Values estimated by a neural network for possibly hypothetical materials (not calculations):

[ML-r2SCAN+rVV10] NbAs (001) (I41md) grown on CdS (110) (F-43m): shortest interatomic distance across the interface = 2.5 Å